Estimates from a network trained on simulations for materials that may not exist:

When Ca6Sb16C (Im-3m, no. 229) is calculated with ML-DFT-r2SCAN, the atomization energy per atom is 3.09 eV per atom.